# Machine-learning estimates for possibly hypothetical materials (not calculations)

## tetragonal Ag12InSn3 [P4/mmm, no. 123]
ML-r²SCAN results
⟨ε2^inter⟩ (800–2500 nm): 33.6

## tetragonal Sc2NbIr4Ge3 [P-4m2, no. 115]
ML-r²SCAN results
density of states at the Fermi level with spin-orbit coupling: 0.568 per eV per atom

## trigonal TiMn7Si16O48 [P31m, no. 157], at 300 K
ML-r²SCAN+U results
median vg (heat carriers): 4.34 km s⁻¹

## L21 ThAu2In
ML-r²SCAN results
C12: 99 GPa

## tetragonal La3Sc2Zn9Co3Ni6 [P4mm, no. 99]
ML-r²SCAN results
volume-normalized absorption cross section of a small nanosphere in water (700–1350 nm): 4.50 μm²/μm³

## hexagonal Ca3Al5 [P63/mmc, no. 194]
ML-r²SCAN results
C13: 28 GPa

## orthorhombic InTlTe3 [Cmm2, no. 35]
ML-r²SCAN+rVV10 results
shear-wave speed cs: 1.167 km s⁻¹

## Sc4MnAg3 [P4/mmm]
ML-r²SCAN results
interband part of Im ε(ω) at a photon energy of 1.25 eV: 10.4

## orthorhombic Cs2LiAsO4 [Cmc21, no. 36]
ML-r²SCAN results
max. polar LO freq.: 857 1/cm

## tetragonal ErLa2O4I [P4/mmm, no. 123]
ML-r²SCAN results
electron Fröhlich coupling constant: 3.29

## triclinic ZrNi3Ga2 [P1, no. 1]
ML-r²SCAN results
interband part of Im ε(ω) at a photon energy of 0.5 eV: 75

## trigonal RbGa(SeO4)2 [P-3, no. 147]
ML-r²SCAN results
in-plane (ab) hole effective mass: 4.6 m₀